# Predictions of a model fitted to DFT for real and hypothetical materials

[ML-HSE06 hybrid DFT] tetragonal Nb2Fe2SnTe (P-4m2), (102) surface plane, from the bulk band edges: ionization potential (IP) = 4.48 eV
[ML-r2SCAN meta-GGA] monoclinic Ag2GaAlSe2Te2 (C2): isotope-pure κph at T = 300 K, averaged over directions (BTE, r2SCAN) = 0.73 W/mK
[ML-r²SCAN on a learned potential's paths] Hf12MgAg5 (Immm), Hf migration by the vacancy mechanism, path: the easiest: migration barrier Em = 0.98 eV
[ML-r2SCAN meta-GGA] cubic LaFeGeO5 (Fm-3m), (221) surface plane: surface energy = 1.14 J/m^2
[ML-HSE06 hybrid DFT] Ga2GeTe (I-42d), (101) surface, from the bulk band edges: ionization potential (IP) = 4.83 eV
[ML-r2SCAN meta-GGA] orthorhombic Cr3Rh2Cu (Cmmm): modulus of rigidity = 84 GPa
[an ML model of the study of adsorption in HSE06 (starting from r²SCAN's structures)] YPd2Ge2 (I4/mmm), (103) surface: H2O adsorption energy (HSE06) = -0.68 eV
[ML-r2SCAN meta-GGA] tetragonal CaMg2Au2 (I4/mmm): estimated energy gap = 0.00 eV